compound & symmetry & theory & result \\
\hline
Y$_{3}$Al$_{5}$Sn$_{8}$Ir$_{6}$Ru$_{2}$ & Cmmm, No. 65 & ML-r²SCAN & formation energy -0.67 eV atom⁻¹ \\
La$_{4}$Pt$_{3}$Te & Cmcm, No. 63 & ML-r2SCAN+rVV10 & intraband plasma frequency 2.85 eV \\
Ta$_{4}$SBr$_{4}$O$_{7}$ & R3, No. 146 & ML-r²SCAN & estimated band gap 2.48 eV \\
HfTe & P4/nmm & ML-r²SCAN & room-temperature resistivity 92 μΩ·cm \\